Crystal	Symmetry	Method	Remark	Maximum zone-center phonon frequency (no LO-TO splitting) [1/cm]
As2O3	P-1	ML-r2SCAN+rVV10	without LO-TO splitting	827
Na2WO4	C2/m	ML-DFT-r2SCAN	without LO-TO splitting	951